Estimates for ideal, clean interfaces

ML-estimated r²SCAN+rVV10 gives Cr5B3(001)/Sr3Ti2O7(001) (remark: this method failed a lab check: work of separation) an ideal work of separation (W_sep) of 1.71 J m⁻².